ZrNb3S4 in Pm-3m, (310) surface
functional: an ML model of the study of adsorption in HSE06 (starting from r²SCAN's structures)
E_ads(H) from HSE06: -0.43 eV